# Approximate values from a learned model for possibly hypothetical materials

ML-r²SCAN run on Sr₂LaZrO₆ (P2₁/c, No. 14) finished: E_f = -3.22 eV per atom